ML-r2SCAN predicts that Mg2Cd2B6Te12S in P-1, triclinic has a mean linear thermal expansion at 300 K of 9 ppm/K. ML-r2SCAN predicts that MgAl5Cu5Ni in Pmm2, orthorhombic has a plasma frequency of 5.8 eV.